Within an ML model of the study of adsorption in HSE06+D4 (starting from r²SCAN's structures), the (110) face of cubic MgSe in F-43m is found to have an adsorption energy ΔE_O calculated with HSE06+D4 of 1.4 eV.

Within ML-RPBE, the (010) face of orthorhombic ZrV2Sb in Cmcm is found to have an E_ads(H) from RPBE of -0.3 eV.

The (10-1) face of monoclinic K5DyI2O11 in P2 was studied in an ML model of the study of adsorption in HSE06 (starting from r²SCAN's structures), where its HSE06 adsorption energy of H equals -1.3 eV.

The (110) face of monoclinic TmInCl6 in C2/c was studied in ML-r²SCAN, where its r²SCAN adsorption energy of H2O equals -0.9 eV.

The (010) face of monoclinic Zr5Ge2 in C2/c was studied in ML-r²SCAN, where its ΔE_H* (r2SCAN) equals -1.2 eV.

The (10-1) face of triclinic Ca2Si4B6Te2N2O21 in P1 was studied in ML-r²SCAN, where its r²SCAN adsorption energy of NH3 equals -1.6 eV.

The (001) surface of Cd3Hf2O7 in I4/mmm was studied in an ML model of the study of adsorption in HSE06 (starting from r²SCAN's structures), where its HSE06 adsorption energy of F equals 1.7 eV.

The (010) face of orthorhombic SrCo2Ga5 in Immm was studied in an ML model of the study of adsorption in HSE06+D4 (starting from r²SCAN's structures), where its adsorption energy ΔE_S calculated with HSE06+D4 equals -2.1 eV.

The (010) face of orthorhombic BaSnTe in Pca21 was studied in an ML model of the study of adsorption in HSE06 (starting from r²SCAN's structures), where its HSE06 adsorption energy of H equals 0.6 eV.

The (107) face of orthorhombic Dy3Co4B4 in Immm was studied in an ML model of the study of adsorption in HSE06 (starting from r²SCAN+rVV10's structures), where its E_ads of CO (HSE06) equals -2.6 eV.

Within ML-BEEF-vdW, on RPBE's structures, the (301) face of chalcopyrite BeGeAs2 is found to have an adsorption energy ΔE_H calculated with the BEEF-vdW functional of -0.2 eV.

The (11-20) face of trigonal MnFeSi in P3m1 was studied in ML-RPBE, where its E_ads(N) from RPBE equals -0.5 eV.

Within an ML model of the study of adsorption in HSE06 (starting from r²SCAN's structures), the (10-12) face of hexagonal Fe2Ga2Ge in P63/mmc is found to have an E_ads of CH3 (HSE06) of 0.4 eV.

The (10-14) face of hexagonal WNiAs2 in P63/mmc was studied in ML-RPBE, where its E_ads(S) from RPBE equals -1.4 eV.

The (100) face of tetragonal VZn2 in P4/mmm was studied in ML-RPBE, where its E_ads(O) from RPBE equals -1.6 eV.

Within ML-RPBE, the (001) face of tetragonal Tb3NbO7 in P-4m2 is found to have an E_ads(H) from RPBE of 0.5 eV.

The (10-11) surface of Hf2IrAu2O8 in P-3m1 was studied in an ML model of the study of adsorption in HSE06+D4 (starting from r²SCAN's structures), where its CO adsorption energy (HSE06+D4) equals -2.0 eV.

The (010) face of monoclinic AlCuSb4Te2S6 in Cm was studied in an ML model of the study of adsorption in HSE06+D4 (starting from r²SCAN's structures), where its adsorption energy ΔE_H calculated with HSE06+D4 equals 0.1 eV.

The (001) face of orthorhombic NbHf in Cmmm was studied in ML-RPBE, where its E_ads(H) from RPBE equals -0.9 eV.

Within an ML model of the study of adsorption in HSE06 (starting from r²SCAN's structures), the (0001) face of hexagonal ScW2In2C2 in P63/mmc is found to have a HSE06 adsorption energy of O of 0.4 eV.

The (100) face of monoclinic Pd3Sc2Ga in P21/c was studied in ML-RPBE, where its E_ads(Cl) from RPBE equals -2.0 eV.

Within ML-RPBE, the (001) face of orthorhombic Pd7Po4 in P21212 is found to have an E_ads(C) from RPBE of 3.4 eV.

The (110) face of cubic Fe2RuW in F-43m was studied in ML-RPBE, where its E_ads(H) from RPBE equals -0.6 eV.

Within ML-r²SCAN, the (011) face of orthorhombic CaCoC2 in Amm2 is found to have a r²SCAN adsorption energy of COOH of -2.3 eV.